# Values estimated by a neural network for known or invented materials (not simulated directly)

With an ML model of the study of adsorption in HSE06+D4 (starting from r2SCAN's structures), we obtain for a (110)-oriented surface of triclinic C14H12O4 (P-1, no. 2) an adsorption energy of OH by HSE06+D4 of 1.40 eV.
Calculations on a (112)-oriented surface of tetragonal Fe3Ni4Al (I4/mmm, no. 139) with ML-RPBE yield an adsorption energy of O by RPBE of -0.51 eV.
Calculations on a (100)-oriented surface of orthorhombic LaY2Mg3Pt3 (Amm2, no. 38) with ML-DFT (r2SCAN) yield an adsorption energy of H2O by r2SCAN of -0.97 eV.
With ML-RPBE, we obtain for a (110)-oriented surface of orthorhombic ScNi3Al2 (Cmmm, no. 65) an adsorption energy of C by RPBE of 1.78 eV.